Source of all values: a machine-learned model estimating the named method's output, not calculations or measurements. Some random noise has been added.

With exchange and correlation described by estimated r2SCAN+rVV10, the relaxed adhesion energy (work per area to split the interface, minimized over which surface keeps the impurity) for Pt(001)/KCl(110) with 5.8e14 atoms/cm² of carbon between film and substrate (remark: this method failed a lab check: a work of adhesion's change between two substrates) is about 0.7 J m-2.
We report the estimated HSE interstitial-to-cluster binding energy for one zinc atom in an interstitial position held at a cluster of one Ge substituted next to a vacancy in diamond cubic Si (remark: all defects neutral) as about 5.1 eV.
With the estimated HSE functional, the total binding energy (energy released on assembling the neutral cluster from isolated neutral defects) for a complex of one vacancy and two Bi and one Sn on adjoining lattice sites in diamond cubic Si (Fd-3m) works out to 4.59 eV.
With exchange and correlation described by estimated HSE, the E_bind (isolated defects minus complex) for neutral pair from neutral constituents for C on Al's site next to Cu on La's site in rhombohedral LaAlO3 (R-3c) is 4.67 eV.
In the case of a single gold interstitial placed at the W-on-Ge(001) interface (remark: an idealized interface), the energy of segregation (dopant at the optimal interface site minus dopant in the semiconductor) from estimated r²SCAN is about -2.66 eV.
Our estimated HSE estimate of the interstitial trapping energy for manganese at an interstitial site held at the vacancy-centred InV cluster in silicon (remark: all defects neutral) is 2.13 eV.
Note on the Al_i defect placed at the TiAl-on-Si(001) interface (remark: an idealized interface): segregation energy (final minus initial energy as the dopant leaves the semiconductor interior for the best interface site) with estimated r²SCAN is -2.2 eV.
For a system consisting of a defect pair of carbon-site selenium and carbon-site hydrogen in 4H-CSi, the estimated HSE binding energy (positive if they attract) (between neutral defects) is about 3.7 eV.
The estimated r2SCAN+rVV10 data give the work of separation (relaxed separated slabs minus the joined interface, per unit area, with the impurity on its preferred side) for the Pb(111)/HfGeO4(112) boundary decorated with manganese at a coverage of 1.50 ML (remark: this method failed a lab check: a work of adhesion's change between two substrates) as about 1.33 J m-2.
Density functional theory with estimated r²SCAN puts the relaxed separation work for Pd(111) on Zr-ended ZrB2(0001) with 0.78 ML of magnesium where the two meet (remark: not checked against measurements) at 2.8 J m-2.
This section concerns GdSi on Si(110) with the P_Si substitutional defect at the interface (remark: an idealized interface), whose solute segregation energy (energy with the dopant at its preferred interface site less that with it in the semiconductor) in estimated r²SCAN is -1.0 eV.
Estimated r²SCAN puts the segregation energy (negative when the best interface site is more stable than a site inside the semiconductor) for interstitial boron at the Y/Ge(001) interface (remark: an idealized interface) at about -3.6 eV.
In the case of H<sub>i</sub>-S<sub>i</sub> in rutile TiO<sub>2</sub> (P4<sub>2</sub>/mnm, no. 136), the binding energy (positive if they attract) (between neutral defects) from estimated HSE is about 1.46 eV.
For a Bi-on-O substitution complexed with a Cl interstitial defect (Bi_O–Cl_i) in anatase titanium(IV) oxide (I4_1/amd), the estimated HSE pair binding energy for neutral pair from neutral constituents (isolated defects minus complex) is 3.1 eV.
